Rough figures, taken from calculations and perturbed at random

o-HfO2 (Pca21), C_O-La_Hf complex by approximate HSE06 => -1/-2 charge-state transition energy above the VBM 3.46 eV